Machine-learning estimates, not calculations

Crystal & Method & Remark & Work of separation [J/m2] \\
\hline
BaMg$_2$Sb$_2$(0001) with a WS$_2$(0001) overlayer & estimated r²SCAN+rVV10 & - & 0.39 \\
Rh(111) with a Hf(0001) overlayer & estimated r²SCAN+rVV10 & - & 5.81 \\
Hf$_2$Si(001) with a LaRu$_2$(111) overlayer & estimated r²SCAN+rVV10 & - & 3.2 \\
Pb(111) with an Y$_3$Ge$_4$(001) overlayer & estimated r²SCAN+rVV10 & - & 1.22 \\
Be(0001) on HfSiO4(101) (zircon structure) & estimated r²SCAN+rVV10 & this method failed a lab check: a work of adhesion's change between two substrates & 0.99 \\
P4/mmm FeNi(100) on Fm-3m NaCl(100) & estimated r²SCAN+rVV10 & this method failed a lab check: work of separation & 0.49 \\
cubic PbTiO$_3$(110) with a NaI(110) overlayer & estimated r²SCAN+rVV10 & - & 0.49 \\
TlF(100) with a ZrCoBi(110) overlayer & estimated r²SCAN+rVV10 & - & 0.48 \\
FeNi$_3$(111) with a TiC(100) overlayer & estimated r²SCAN+rVV10 & - & 3.38 \\
triclinic HfZrO$_4$(001) [baddeleyite (001)] with a Bi$_2$Ir$_2$O$_7$(100) overlayer & estimated r²SCAN+rVV10 & this method failed a lab check: work of separation & 1.15 \\
tetragonal YSi$_2$(103) with a TiSe(10-10) overlayer & estimated r²SCAN+rVV10 & - & 1.15 \\
V$_2$GaC(0001) with a Ti$_3$Al(0001) overlayer & estimated r²SCAN+rVV10 & - & 5.16 \\
YGe(010) with a Ca(110) overlayer & estimated r²SCAN+rVV10 & - & 1.45 \\
PbSe(110) with a MoSe$_2$(0001) overlayer & estimated r²SCAN+rVV10 & - & 0.37 \\
SrMoO$_4$(001) with a Nb$_3$Au(100) overlayer & estimated r²SCAN+rVV10 & this method failed a lab check: work of separation & 2.08 \\
Zr(0001)/X2 oxyorthosilicate-structured Y$_2$SiO$_5$(001) & estimated r²SCAN+rVV10 & this method failed a lab check: a work of adhesion's change between two substrates & 1.71 \\
4H SiC(11-20) with a LaAsTe(001) overlayer & estimated r²SCAN+rVV10 & - & 1.16 \\
PtTe(0001) with a NbRu(110) overlayer & estimated r²SCAN+rVV10 & - & 2.39 \\
Cmcm NiB(111) on Cmcm ScGe(001) & estimated r²SCAN+rVV10 & - & 2.57 \\
ZrMo$_2$O$_8$(20-1) with a Pt$_3$Ge$_2$(100) overlayer & estimated r²SCAN+rVV10 & this method failed a lab check: work of separation & 0.93 \\
Tb(10-10) with a Ti(10-10) overlayer & estimated r²SCAN+rVV10 & - & 2.97 \\
UO$_3$(110) with a Ni$_3$Si(110) overlayer & estimated r²SCAN+rVV10 & this method failed a lab check: work of separation & 2.05 \\
cubic PbTiO$_3$(100) with a TiC(100) overlayer & estimated r²SCAN+rVV10 & this method failed a lab check: work of separation & 1.44 \\
Sb$_2$Te(0001) with a SmRh(111) overlayer & estimated r²SCAN+rVV10 & - & 2.19 \\
Ti$_2$C(110) with a Pt(110) overlayer & estimated r²SCAN+rVV10 & - & 6.5 \\
NiB(010) with an Al(110) overlayer & estimated r²SCAN+rVV10 & - & 2.73 \\
In(001) with a VH$_2$(111) overlayer & estimated r²SCAN+rVV10 & - & 1.17 \\
Ta$_5$B$_6$(010) with a Mo$_2$C(010) overlayer & estimated r²SCAN+rVV10 & - & 5.51 \\
Ir(111)/matlockite-structured BiOCl(001) & estimated r²SCAN+rVV10 & this method failed a lab check: a work of adhesion's change between two substrates & 0.43 \\
Na$_2$O(111) with a TiSe$_2$(0001) overlayer & estimated r²SCAN+rVV10 & this method failed a lab check: work of separation & 0.42 \\
Pm-3m ZrRu(110) on I-4 Ni3P(100) & estimated r²SCAN+rVV10 & - & 3.93 \\
F-43m LuNiSb(110) on P212121 BaGeO3(001) & estimated r²SCAN+rVV10 & - & 0.97 \\